Estimates for ideal, clean interfaces

crystal, method, remark, work of separation [J/m²]
D88 Ti₅Si₃(101̄0)/cubic LiCl(100), surrogate r2SCAN+rVV10, this method failed a lab check: work of separation, 0.8
cubic LaMg(110)/rhombohedral KErS₂(0001), surrogate r2SCAN+rVV10, this method failed a lab check: work of separation, 0.2
cubic BaNbO₃(100)/CsCl-type TiRe(110), surrogate r2SCAN+rVV10, -, 2.7
K(110)/zinc blende-type BN(110) interface, surrogate r2SCAN+rVV10, this method failed its lab check, 0.9
Pnma Cr3C2(001) on Fm-3m Au(111), surrogate r2SCAN+rVV10, -, 3
P6/mmm LaCu2(0001) on I4/mcm Ir3Si(001), surrogate r2SCAN+rVV10, -, 3.9
hexagonal TaSi₂(0001)/rhombohedral ZnPdF₆(0001), surrogate r2SCAN+rVV10, this method failed a lab check: work of separation, 5
P4/mmm MnIr(101) on F-43m CdTe(111)B, surrogate r2SCAN+rVV10, this method failed a lab check: work of separation, 1.7
cubic TiIr₃(111)/B35 CoSn(202̄1), surrogate r2SCAN+rVV10, -, 3.8
tetragonal YSi₂(101)/orthorhombic Ru₂Si(001), surrogate r2SCAN+rVV10, -, 3.5
cubic RbI(110)/cubic Cs₂SnCl₆(110), surrogate r2SCAN+rVV10, -, 0.3
cubic Rb₂Se(110)/orthorhombic PtO₂(010), surrogate r2SCAN+rVV10, -, 1.1
cubic ScPt₃(111)/tetragonal CuAlSe₂(103), surrogate r2SCAN+rVV10, this method failed a lab check: work of separation, 1.9
hexagonal Mg(0001)/rhombohedral Ba₂NF(101̄4), surrogate r2SCAN+rVV10, this method failed a lab check: work of separation, 0.8
Im-3m W(100) on I4/mmm Dy2O2Te(101), surrogate r2SCAN+rVV10, this method failed a lab check: work of separation, 2.1
trigonal Se(101̄0)/tetragonal BaTe₂(112), surrogate r2SCAN+rVV10, -, 0.4
α-Ti₃AlC₂(0001)/cubic AuZn(100), surrogate r2SCAN+rVV10, -, 3.7
Pb(001)/LiYF₄(101) interface, surrogate r2SCAN+rVV10, this method failed a lab check: a work of adhesion's change between two substrates, 0.3
I41/amd Sn(100) on I41/amd ZrSiO4(100), surrogate r2SCAN+rVV10, this method failed a lab check: work of separation, 0.7
orthorhombic Sr₃GeO(010)/cubic K₂SnCl₆(100), surrogate r2SCAN+rVV10, -, 2.1
Ga(010)/MoO₃(100) interface, surrogate r2SCAN+rVV10, this method failed a lab check: a work of adhesion's change between two substrates, 1
rhombohedral NiS(101̄1)/orthorhombic Na₂PtO₂(011), surrogate r2SCAN+rVV10, this method failed a lab check: work of separation, 0.7
tetragonal FePt(100)/L12-ordered CuAu₃(110), surrogate r2SCAN+rVV10, -, 3.4
trigonal PtSe₂(0001)/SiC(111)B (F4̄3m), surrogate r2SCAN+rVV10, this method failed a lab check: work of separation, 0.8